# Estimates from a network trained on simulations (not simulated directly)

## niobium trisulfide(112) surface (Cmcm, no. 63)
ML-RPBE results
energy of hydrogen adsorption with the revised Perdew–Burke–Ernzerhof (RPBE) functional: 0.35 eV

## Ta3Te8 (R-3), (10-11) surface
ML-RPBE results
energy of nitrogen adsorption with the revised Perdew–Burke–Ernzerhof (RPBE) functional: 0.82 eV

## Mn4Al2GeSi2 (Cmcm), (010) surface
an ML model of the study of adsorption in HSE06 (starting from r²SCAN's structures) results
E<sub>ads</sub>(H) from HSE06: -0.28 eV

## Hf<sub>3</sub>NbRu<sub>2</sub>(001) surface (P4/mmm, no. 123)
ML-RPBE results
energy of hydrogen adsorption with the revised Perdew–Burke–Ernzerhof (RPBE) functional: -0.74 eV

## As<sub>2</sub>CuK<sub>2</sub>Rb<sub>3</sub>(0001) surface (R-3m, no. 166)
an ML model of the study of adsorption in HSE06+D4 (starting from r²SCAN's structures) results
ΔE<sub>ads</sub>(CO) at the HSE06-D4 level: -0.41 eV

## uranium metal(110) surface (I4/mmm, no. 139)
an ML model of the study of adsorption in HSE06+D4 (starting from r²SCAN's structures) results
E<sub>ads</sub>(H) from HSE06+D4: -0.67 eV

## BiNaZr(001) surface (P4/nmm, no. 129)
an ML model of the study of adsorption in HSE06+D4 (starting from r²SCAN+rVV10's structures) results
E<sub>ads</sub>(S) from HSE06+D4: -0.97 eV

## CaNd<sub>4</sub>O<sub>12</sub>SrTi<sub>2</sub>(2-1-13) surface (R3, no. 146)
an ML model of the study of adsorption in HSE06+D4 (starting from r²SCAN's structures) results
ΔE<sub>ads</sub>(OH) at the HSE06-D4 level: 0.68 eV